## SbBiS₄ (C222₁, #20)
ML-r²SCAN+rVV10 results
estimated least direct gap with spin-orbit coupling: 1.18 eV

## Ba₃Ti₂B₃W₂Au₁₂ (P6/mmm, #191)
ML-r2SCAN results
reflectance (633 nm): 52.7 %

## amorphous Ta₂O₅-TiO₂ (molar ratio 69.5:30.5)
ML-r²SCAN with HSE06's shift results
remark: a learned potential made the glass; this method failed a lab check
refractive index at 633 nm: 2.153

## Sc₅Pd₂Ga₅ (Immm, #71)
ML-r2SCAN results
remark: probably metallic, and in good metals electrons carry most of the heat
minimum lattice thermal conductivity: 0.90 W/(m K)

## BiCl₂Br (C2/m, #12)
ML-r²SCAN+rVV10 results
mean phonon frequency: 115 cm-1

## TaNbCo (Amm2, #38)
ML-r2SCAN results
resistivity times mean free path along worst axis: 27.0 ×10⁻¹⁶ Ω m²

## MnFe5Si4 (P4/mmm)
ML-r2SCAN results
log moment slope with log volume: 1.90

## Sr₃Cr₂Ni₇Ge₄ (P4/nmm, #129)
ML-r2SCAN results
largest atomic moment: 3.04 μB